These calculated values have been blurred a little, so none is exact.

For the binding energy (positive if they attract) (Li_Be(0) + Li_Be(0) → Li_Be–Li_Be(0)) of Li on Be's site next to Li on Be's site in wurtzite BeO (P63mc), approximate PBE0 yields about 0.65 eV.
Entry for the (H_i–H_i) defect complex in A-type lanthanum sesquioxide: approximate DFT (r2SCAN) binding energy (positive if they attract) (H_i(-1) + H_i(-1) → H_i–H_i(-2)) = about -0.14 eV.
Going by approximate DFT (r2SCAN), the binding energy (positive if they attract) (Be_Al(0) + Zr_Al(+1) → Be_Al–Zr_Al(+1)) for the (Be_Al–Zr_Al) defect complex in wurtzite aluminium nitride should be 0.35 eV.
The approximate DFT (r2SCAN) data give the binding energy (positive if they attract) (N_O(+2) + v_O(+2) → N_O–v_O(+4)) for the (N_O–Va_O) defect complex in α-aluminum(III) oxide as about -0.36 eV.
